## (101̄4) TlBe₂(BO₃)F₂ surface [No. 155]
ML-r²SCAN+rVV10 results
surface energy γ: 0.68 J/m^2